About these data: all values are estimated by a machine-learned model of the named method and are neither calculated nor measured. Some random noise has been added.

Turning to Tl(0001)/ZrO2(-111) (baddeleyite type) with carbon at 9.0 atoms per nm² between film and substrate (remark: this method failed a lab check: a work of adhesion's change between two substrates), the ML-r2SCAN+rVV10 work of separation after relaxation amounts to 0.8 J/m^2.
In the ML-r2SCAN description of Bi(0001) on calcium hexaboride-structured LaB6(111) with a sheet density of 6.7e14 hydrogen atoms per cm² where the two meet (remark: not checked against measurements), the relaxed film-substrate work of separation is about 0.1 J/m^2.
Question: For the In(101)/N-ended TaN(0001) (tungsten carbide type) interface after the addition of sulfur at an areal density of 6.0 nm^-2 (remark: not checked against measurements), what is the work of separation after relaxation in ML-r2SCAN? Answer: 0.6 J/m^2.
For the Ag(111)/ZrO2(001) (tetragonal zirconia type) interface after the addition of 5.4e14 atoms/cm² of oxygen (remark: this method failed a lab check: a work of adhesion's change between two substrates), the ML-r2SCAN+rVV10 work of separation is 1.53 J/m^2.
Result for the W(110)/rock salt-structured ZrC(110) interface with sulfur at an areal density of 8.0 nm^-2 (remark: this method has passed no lab check, and failed one on pairs that react), ML-r2SCAN+rVV10 level, work of separation after relaxation: about 1.7 J/m^2.
In the case of Cu(111) deposited over an amount of boron equivalent to 1/2 ML on Sc-ended aluminium diboride-structured ScB2(0001) (remark: not checked against measurements), the separation energy per unit area (after relaxation, impurity kept on the side that minimizes the energy) from ML-r2SCAN is about 3.4 J/m^2.
Evaluating the interfacial work of separation (both surfaces relaxed, impurity retained by the one that binds it more strongly) for a film of Pb(001) on TaN-ended TaN(11-21) (ε-TaN type) with 3/4 ML of carbon at the interface (remark: this method has passed no lab check, and failed one on pairs that react) with ML-r2SCAN+rVV10 gives about 1.3 J/m^2.
Next is Ni(111) bonded to zircon-structured HfSiO4(100) with 7.7e14 atoms/cm² of nitrogen in between (remark: this method failed a lab check: a work of adhesion's change between two substrates), where ML-r2SCAN+rVV10 puts the relaxed interfacial work of separation at 1.0 J/m^2.
Result for the interface between Ta(110) and ZrO2(001) (tetragonal zirconia type) containing a sheet density of 7.7e14 sulfur atoms per cm² (remark: this method failed a lab check: a work of adhesion's change between two substrates), ML-r2SCAN+rVV10 level, relaxed work of adhesion: 0.53 J/m^2.
The ML-r2SCAN number for the relaxed interfacial work of separation of the Ir(001)/TiO2-ended cubic perovskite-structured BaTiO3(001) boundary decorated with a sheet density of 1.4e15 hydrogen atoms per cm² (remark: not checked against measurements) is about 0.40 J/m^2.
[ML-r2SCAN] The impurity-modified work of separation for the Al(111)/calcium hexaboride-structured LaB6(111) interface after the addition of 1/2 ML of sulfur (remark: not checked against measurements) is 0.2 J/m^2.
Method: ML-r2SCAN; property: relaxed work of separation (cost per unit area of detaching the film, with the impurity on the more favourable face); structure: Os(0001)/fluorite-structured PbF2(110) with 5.1e14 atoms/cm² of chlorine between film and substrate (remark: not checked against measurements); value: 0.12 J/m^2.
Checked the ML-r2SCAN+rVV10 relaxed work of separation for the Pb(001)/Ti-ended 211 MAX-structured Ti2AlC(0001) junction incorporating boron at 1.50 monolayer coverage (remark: this method has passed no lab check, and failed one on pairs that react) and got about 1.86 J/m^2.
The short answer is that the ML-r2SCAN interfacial work of separation for a layer of Sn(100) on a substrate of lithiophosphate-structured Li3PO4(110) with 8.7 magnesium atoms per square nanometre sandwiched between them (remark: not checked against measurements) is 0.5 J/m^2.
